Within ML-r2SCAN meta-GGA, the (001) orthorhombic Y3Sc2Al3 surface in Immm, no. 71 is found to have a work function of 3.29 eV.

The (110) surface of GdRu4 in Imma was studied in ML-r2SCAN meta-GGA, where its work function equals 3.91 eV.